Compound	Symmetry	System	Method	Remark	Result
MgTi4C2N3	P63/mmc, #194	(10-12)-oriented surface	an ML model of the study of adsorption in HSE06+D4 (starting from r²SCAN's structures)	-	adsorption energy of Cl by HSE06+D4 -2.65 eV
Mg2Fe2O5	Ima2, #46	-	ML-r²SCAN+U and HSE06	-	static dielectric constant 14.0
LiBaCuF6	P312	-	ML-HSE06 hybrid DFT	-	estimated band gap 4.15 eV
PbLu16Te7S16	Cmm2, #35	-	ML-HSEsol	-	formation energy -1.98 eV/atom
Pt3Sn(111) on Si3N4(0001) (β-silicon nitride structure)	-	-	ML-r²SCAN+rVV10 with HSE06 band edges	-	electron barrier 4.29 eV
P63/mmc MoSe2(0001)/Pnma YScO3(100) junction, fit 2	-	-	ML-r²SCAN+rVV10	this method failed a lab check	work of separation 0.40 J/m²
MgHgSe2	P3m1, #156	H in an interstitial position	ML-r²SCAN+rVV10 with HSE06 band edges	further charges may be stable	transition level above valence band (+1/0) 1.16 eV
MgFe4P12	Im-3, #204	(301)-oriented surface	ML-r2SCAN meta-GGA	-	surface energy 1.42 J/m2
NbS on a Si(110) substrate, with interfacial As	-	-	ML-r²SCAN with HSE06 band edges	this method failed a lab check	electron barrier 0.13 eV
body-centered cubic elemental tantalum	-	dilute Au dopant	ML-r2SCAN meta-GGA	-	heat of solution from its element -0.37 eV
La2Ir4InSn3	P-4m2	-	ML-r2SCAN meta-GGA	-	bulk modulus 134 GPa
MgTiRuRh	F-43m, #216	(210)-oriented surface	ML-r2SCAN meta-GGA	-	surface energy 2.33 J/m2
In(101) on GeO2(110) (rutile structure)	-	-	ML-r²SCAN+rVV10	this method failed a lab check	work of separation 1.02 J/m²
Li3Sc4Hf4N9	R-3m, #166	-	ML-r2SCAN meta-GGA	-	estimated band gap 0.00 eV
Fr3AmSb2O6	P-3m1, #164	(01-12)-oriented surface	ML-r2SCAN meta-GGA	-	ionization potential 2.48 eV
Pmmn TaNi3(100) on top of P31c Si3N4(10-10)	-	-	ML-r²SCAN+rVV10 with HSE06 band edges	this method failed a lab check	electron barrier 4.06 eV